| Compound | Symmetry | Method | Result |
|---|---|---|---|
| CaMn2O4 | Cm | ML-r²SCAN+U | universal anisotropy index 0.96 |
| AgMnF4 | C2 | ML-r²SCAN+U | Curie Weiss temperature 44 K |
| Ni7Sc2O10 | P-1 | ML-r²SCAN | magnetisation 0.004 T |
| La2Ag2Te3S | Cm | ML-r²SCAN | electron polaron mass 0.74 m_e |